Machine-learning estimates, not calculations

With estimated r2SCAN, we obtain for vacancy-assisted Mo on B sites (with V_B) [+2] in BAs (zinc-blende) a diffusion barrier of 3.84 eV.
With estimated HSE06, we obtain for I on O's site next to a vacancy of O in rutile SnO2 (P42/mnm) (remark: shallow levels aren't counted) a thermodynamic charge transition level (+3/+1) from the valence band of 2 eV.
With surrogate HSE06, we obtain for a complex of Ag substituting for Si and a Li atom at an interstitial site in diamond cubic Si (Fd-3m) a fixed-charge binding energy (q = +1) of 0.42 eV.
With estimated HSE06, we obtain for the Al_Ga-La_Ga complex in wurtzite GaN a charge-neutral pair binding energy of 0.07 eV.
Calculations on the Cl_S-Na_W pair in bulk 2H-WS2 with ML-HSE06 yield an equilibrium binding energy at mid-gap of 2.04 eV.
With surrogate HSE06, we obtain for Y on Zn's site next to interstitial Na in wurtzite ZnO a binding energy in the neutral charge state of -0.45 eV.
With surrogate r2SCAN, we obtain for interstitial germanium diffusion in MgO (Fm-3m) (rock-salt, charge +4) an activation energy for migration of 2.48 eV.
Calculations on the nearest-neighbour pair of one Be atom in an interstitial position and a single C atom replacing Al in α-Al2O3 (R-3c) with ML-HSE06 yield a complex binding energy for total charge +1 of 3.45 eV.
With surrogate HSE06, we obtain for C on Hf's site next to Fe on Hf's site in HfZrO4 (Pc) (an ordered alloy) (remark: shallow levels aren't counted) a +4/+3 level relative to the VBM of 0.36 eV.
Calculations on a complex of a missing Mo atom and a Li atom at an interstitial site in bulk 2H-MoS2 with estimated HSE06 yield a neutral-state association energy of 2.05 eV.
Calculations on Fe in interstitial configuration with charge +2 in TiO2 (anatase) with ML-r2SCAN yield an activation energy for migration of 0.81 eV.
Calculations on Ag on Ga's site next to a vacancy of Ga in zinc-blende GaAs (F-43m) with estimated HSE06 yield a E_B (neutral) of 0.95 eV.
With surrogate r2SCAN, we obtain for migration of interstitial Pd in BN (F-43m) (zinc-blende, charge 0) a hopping barrier for long-range diffusion of 1.1 eV.
With ML-predicted HSE06, we obtain for the C_Si-C_i pair in β-Si3N4 (remark: shallow levels aren't counted) a location of ε(0/-1) above the valence band edge of 3.59 eV.
Calculations on a nearest-neighbor pair of a Mg_C substitution and indium on the carbon site in diamond (C) with ML-estimated HSE06 (remark: shallow levels aren't counted) yield a transition level below conduction band (+2/+1) of 4.87 eV.
Calculations on lutetium migration by the vacancy mechanism in Y2O3 (Ia-3) (bixbyite, on Y's site, paired with a vacancy of Y, charge -3) with ML-r2SCAN yield a migration barrier of 2.79 eV.
With ML-estimated HSE06, we obtain for Al on Ge's site next to interstitial F in zinc-blende SiGe (an ordered alloy) (remark: shallow levels aren't counted) a thermodynamic charge transition level (0/-2) from the valence band of 0.92 eV.
With ML-HSE06, we obtain for interstitial Li next to interstitial Li in germanium an energy gain upon Li_i(+1) + Li_i(+1) → Li_i–Li_i(+2) of -0.24 eV.
Calculations on Fe in place of one Ga atom paired with Ti in place of one Ga atom in β-Ga2O3 (C2/m) with estimated HSE06 (remark: shallow levels aren't counted) yield a transition level above valence band (+1/0) of 3.28 eV.
With estimated HSE06, we obtain for a complex of Ca replacing a Zr atom and a S_O substitution in monoclinic ZrO2 (remark: shallow levels aren't counted) a (0/-2) level measured from the valence band maximum of 2.51 eV.
With ML-predicted HSE06, we obtain for a complex of a Ga_La substitution and Ti in place of one La atom in hexagonal La2O3 a pair binding energy for a Fermi level at mid-gap of 0.35 eV.
With ML-r2SCAN, we obtain for H atom at an interstitial site in the -1 charge state in quartz-type GeO2 a migration barrier of 0.65 eV.
Calculations on the Zr interstitial in the +1 charge state in AlAs (F-43m) (zinc-blende) with surrogate r2SCAN yield a long-range migration barrier of 2.11 eV.
Calculations on As on In's site next to Ga on In's site in bixbyite In2O3 (Ia-3) with estimated HSE06 (remark: shallow levels aren't counted) yield a E(+2/0) − E_VBM of 2.33 eV.